Machine-learning estimates, not calculations

Ta(111) [Im-3m] covered by TaIr3(111) [Pm-3m]; ML-estimated r2SCAN+rVV10; interface separation energy: 4.88 J m⁻²
Pnma Ca2Sn(100) on Pm-3m Ca3BiN(100); ML-estimated r2SCAN+rVV10; interface separation energy: 1.46 J m⁻²
InI(001) [Cmcm] covered by SrSn(001) [Cmcm]; ML-estimated r2SCAN+rVV10 (remark: this method failed a lab check: work of separation); interface separation energy: 0.98 J m⁻²
Al4C3(0001) [R-3m] covered by ZnO(0001)B [P63mc]; ML-estimated r2SCAN+rVV10; interface separation energy: 2.11 J m⁻²